ML-r2SCAN predicts that Bi3Cu7Hf2LaP2 (P4/mmm) has a modulus of rigidity of 34.9 GPa.